crystal & symmetry & system & theory & median speed (heat carriers) [km/s] \\
\hline
LaHoF6 & C2/c & at 300 K & ML-r²SCAN & 2.4 \\
Bi3 Gd3 O15 Te1 & R3m & T/K = 300 & ML-r²SCAN & 2.2 \\
ZrNBr & R-3m & at 300 K & ML-r²SCAN+rVV10 & 2.8 \\
B3 Lu1 O6 & C2/c & T/K = 300 & ML-r²SCAN & 3.0 \\
K2 Pt3 Rb4 S4 Se2 & Pmc2$_{1}$ & T/K = 300 & ML-r²SCAN+rVV10 & 1.6 \\
Bi2 Se2 Te1 & R-3m & T/K = 300 & ML-r²SCAN+rVV10 & 1.4 \\
Ti2Pd2GaSb & I-42d & at 300 K & ML-r²SCAN & 2.6 \\
Ba5 P4 & Cmce & T/K = 300 & ML-r²SCAN+rVV10 & 1.9 \\
In1 La3 Ni1 S7 & P6$_{3}$ & T/K = 300 & ML-r²SCAN & 2.2 \\
Ag1 In1 Si1 Te4 & I-4 & T/K = 300 & ML-r²SCAN+rVV10 & 1.5 \\
As1 Ho1 O4 & P-1 & T/K = 300 & ML-r²SCAN & 2.7 \\
Mg3 P6 Si3 Sn2 & I-43m & T/K = 300 & ML-r²SCAN & 2.6 \\